Machine-learning estimates, not calculations

[surrogate r2SCAN+rVV10] Cmce CoGe2(110) on Cmcm Y3Ge4(001): work of separation (WoS) = 2.44 J m⁻²
[surrogate r2SCAN+rVV10] I-4 Ni3P(100) on Fm-3m Pd(111): work of separation (WoS) = 3.49 J m⁻²